Rough figures, taken from calculations and perturbed at random.

The work of separation obtained with approximate r²SCAN+rVV10 for a film of MgCN2(01-12) on SnO(001) is about 0.0 J/m².
Result for a film of TbTe(100) on HfIr3(100), approximate r²SCAN+rVV10 level, work of separation: about 3.81 J/m².
The approximate r²SCAN+rVV10 value of the work of separation for Cmcm InPO4(011) on Fm-3m LiBr(100) is 0.56 J/m².
Evaluating the work of separation for a film of WB2(0001) on BaAl2Te4(100) (remark: this method failed a lab check: work of separation) with approximate r²SCAN+rVV10 gives 1.9 J/m².
In the approximate r²SCAN+rVV10 description of a film of CaF2(111) on BP(111)B, the work of separation is about 0.18 J/m².
Evaluating the work of separation for a film of CaAl4O7(100) on AgAlSe2(110) with approximate r²SCAN+rVV10 gives 1.16 J/m².
Modelling P-31m InSiTe3(0001) on P63/mmc MoTe2(0001) with approximate r²SCAN+rVV10, one finds that the work of separation is about 0.04 J/m².
Our approximate r²SCAN+rVV10 estimate of the work of separation for a film of Zr3N4(100) on TiS3(101) is about 1.3 J/m².
With exchange and correlation described by approximate r²SCAN+rVV10, the work of separation for a film of ZrSi2(010) on Ti2AlN(0001) is 5.17 J/m².
Within the approximate r²SCAN+rVV10 approximation, the work of separation for Cu(111) on TaN(10−11) (ε-TaN structure) takes the value about 3.4 J/m².
With the approximate r²SCAN+rVV10 functional, the work of separation for a film of Ca(110) on CdP2(100) (remark: this method failed a lab check: work of separation) works out to 1.40 J/m².
For reference, the approximate r²SCAN+rVV10 work of separation for a film of ZrTe(10-11) on rhombohedral Ga2O3(10-11) (remark: this method failed a lab check: work of separation) is 2.9 J/m².
